ML estimates for real and hypothetical materials (not calculations).

| compound | space group | theory | volume [Å³ per atom] |
|---|---|---|---|
| Sr2Rh3AuSn4 | No. 115 | ML-r2SCAN | 23 |